Estimates, from a fitted model

Columns: ML-estimated shear modulus [GPa]; ML-estimated bulk modulus [GPa]; ML-estimated formation energy [eV per atom]; ML-estimated Debye temperature [K]
B1 Cr2 Ge1, 107, 190, -0.26, 565
As2 Be1 Ge1, 55, 78, -0.21, 410
Ti2AlC0.66N0.34, 119, 150, -0.90, 710
Ca3 Gd2 O12 Si3, 63, 130, -3.55, 531
TmFeN, 83, 160, -1.18, 377
BaSm2Al2SnO9, 77, 150, -3.30, 483
Cs0.9Rb0.1F [Fm-3m, no. 225], 10.0, 25, -2.87, 172
Ni1 V1, 83, 190, -0.13, 448
Cr1 Nb2, 58, 200, 0.01, 369
Ti3Si0.51Ge0.49C2 [P63/mmc], 134, 170, -0.90, 733
Hf1 Mg2, 37.8, 64, -0.01, 283
Mn2.43Fe0.47Ge0.048Ca0.072Al1.98Si3O12, 96, 180, -2.92, 724
As7 Ca2 K9 Mn3, 12.2, 24, -0.66, 206
B1 Eu6 Li1 Nb2 O16, 58, 130, -3.24, 398
Ge1 Mg1 Sb2, 19.7, 49, -0.16, 233
Zn0.9Ni0.1C0.96, 60, 130, 0.20, 467
Li2AgF3, 25.9, 64, -2.47, 374
Ga16 Ni3 Y4, 51, 90, -0.55, 355
Ta0.96Zr0.04C0.98, 219, 340, -0.75, 595
Pb0.8Ba0.2F2, 22.6, 55, -2.72, 220
Gd1.92Pr0.08Zr2O7, 87, 160, -3.81, 508
Cu3 V1 [I4/mmm, no. 139], 57, 140, 0.09, 359
Cl1 H1 O3, 7.4, 13, -0.28, 239
As7 Ce2 K9 Mn3, 12.7, 25, -0.75, 195